Machine-learning estimates, not calculations

[ML-estimated r2SCAN+rVV10] Pa-3 PdSb2(110) on P3m1 CuScS2(11-20) (remark: this method failed a lab check: work of separation): ideal work of separation (W_sep) = 0.99 J/m2
[ML-estimated r2SCAN+rVV10] Ta₂GaC(0001) (P6₃/mmc)/ZnSb(010) (Pbca) stack (remark: this method failed a lab check: work of separation): ideal work of separation (W_sep) = 2.68 J/m2
[ML-estimated r2SCAN+rVV10] ScAl₃(111) (Pm3̄m)/Ga₄GeO₈(201̄) (C2/m) stack (remark: this method failed a lab check: work of separation): ideal work of separation (W_sep) = 1.13 J/m2
[ML-estimated r2SCAN+rVV10] TiAl₃(001) (I4/mmm)/AgScSe₂(101̄2) (P3̄m1) stack (remark: this method failed a lab check: work of separation): ideal work of separation (W_sep) = 1.81 J/m2
[ML-estimated r2SCAN+rVV10] Hf₅Ge₃(101̄1) (P6₃/mcm)/RbTmS₂(101̄4) (R3̄m) stack (remark: this method failed a lab check: work of separation): ideal work of separation (W_sep) = 1.64 J/m2
[ML-estimated r2SCAN+rVV10] LiI(111) (Fm3̄m)/BN(0001) (P6₃/mmc) stack: ideal work of separation (W_sep) = 0.23 J/m2
[ML-estimated r2SCAN+rVV10] P63/mmc La(0001) on R-3m RbTmO2(10-14) (remark: this method failed a lab check: work of separation): ideal work of separation (W_sep) = 1.32 J/m2
[ML-estimated r2SCAN+rVV10] Nd₂O₂Se(0001) (P3̄m1)/NaErS₂(0001) (R3̄m) stack: ideal work of separation (W_sep) = 0.53 J/m2
[ML-estimated r2SCAN+rVV10] film of Sr(111) on anti-CdI2-type Ta₂C(0001) (remark: this method has passed no lab check, and failed one on pairs that react): separation work = 2.04 J/m2
[ML-estimated r2SCAN+rVV10] SrTiO₃(110) (Pm3̄m)/Rb₂S(110) (Fm3̄m) stack: ideal work of separation (W_sep) = 0.78 J/m2
[ML-estimated r2SCAN+rVV10] Ta(111) (Im3̄m)/K₂O(111) (Fm3̄m) stack (remark: this method failed a lab check: work of separation): ideal work of separation (W_sep) = 2.41 J/m2
[ML-estimated r2SCAN+rVV10] Al₂O₃(0001) (R3̄c)/LaOF(100) (P4/nmm) stack: ideal work of separation (W_sep) = 2.23 J/m2
[ML-estimated r2SCAN+rVV10] film of V(110) on fluorite-type BaF₂(110) (remark: this method failed a lab check: a work of adhesion's change between two substrates): separation work = 0.69 J/m2
[ML-estimated r2SCAN+rVV10] YGe₃(010) (Cmcm)/RbHoS₂(112̄0) (R3̄m) stack (remark: this method failed a lab check: work of separation): ideal work of separation (W_sep) = 1.15 J/m2
[ML-estimated r2SCAN+rVV10] I-42d AgAlTe2(101) on P-4m2 InGaSb2(100) [zincblende (110)]: ideal work of separation (W_sep) = 0.55 J/m2
[ML-estimated r2SCAN+rVV10] LaMg(110) (Pm3̄m)/NbIr(101) (P4/mmm) stack: ideal work of separation (W_sep) = 2.91 J/m2
[ML-estimated r2SCAN+rVV10] TiRe(111) (Pm3̄m)/Yb(100) (Fm3̄m) stack: ideal work of separation (W_sep) = 2.97 J/m2
[ML-estimated r2SCAN+rVV10] film of CoAl(110) on N-terminated TaN(112̄1) (ε-TaN type) (remark: this method has passed no lab check, and failed one on pairs that react): separation work = 3.04 J/m2
[ML-estimated r2SCAN+rVV10] P63/mmc Zn(0001) on C2/c Ta6S(001): ideal work of separation (W_sep) = 3.4 J/m2
[ML-estimated r2SCAN+rVV10] Cs₂P₃(111) (Fmmm)/CuI(101̄0) (P6₃mc) stack: ideal work of separation (W_sep) = 0.33 J/m2
[ML-estimated r2SCAN+rVV10] Cmcm Pd3Te2(010) on P4/mmm CoPt(100): ideal work of separation (W_sep) = 3.28 J/m2
[ML-estimated r2SCAN+rVV10] P-3m1 Ni2In3(0001) on Pm-3n Nb3Sn(100): ideal work of separation (W_sep) = 2.86 J/m2
[ML-estimated r2SCAN+rVV10] PtCoO₂(0001) (R3̄m)/NbO(100) (Pm3̄m) stack: ideal work of separation (W_sep) = 6.25 J/m2
[ML-estimated r2SCAN+rVV10] Pm-3m Ti3AlC(100) on Fm-3m Ca(100): ideal work of separation (W_sep) = 1.57 J/m2
[ML-estimated r2SCAN+rVV10] RuAl(110) (Pm3̄m)/KCl(110) (Fm3̄m) stack (remark: this method failed a lab check: work of separation): ideal work of separation (W_sep) = 0.62 J/m2
[ML-estimated r2SCAN+rVV10] NbRu(111) (P4/mmm)/GdSb(100) (Fm3̄m) stack: ideal work of separation (W_sep) = 2.98 J/m2
[ML-estimated r2SCAN+rVV10] Mg(101̄1) (P6₃/mmc)/ZrN(100) (Fm3̄m) stack: ideal work of separation (W_sep) = 1.45 J/m2
[ML-estimated r2SCAN+rVV10] Pnma GeS(100) on F-43m BN(100): ideal work of separation (W_sep) = 2.28 J/m2
[ML-estimated r2SCAN+rVV10] SbI₃(0001) (R3̄)/LiI(111) (Fm3̄m) stack: ideal work of separation (W_sep) = 0.28 J/m2
[ML-estimated r2SCAN+rVV10] WC(112̄0) (P6̄m2)/BaPd(111) (Cmcm) stack: ideal work of separation (W_sep) = 2.63 J/m2
[ML-estimated r2SCAN+rVV10] Fe₂B(101) (I4/mcm)/K₂PtS₂(011) (Immm) stack (remark: this method failed a lab check: work of separation): ideal work of separation (W_sep) = 0.67 J/m2
[ML-estimated r2SCAN+rVV10] film of Cr(110) on delafossite-type PdCoO₂(011̄2) (remark: this method has passed no lab check, and failed one on pairs that react): separation work = 3.55 J/m2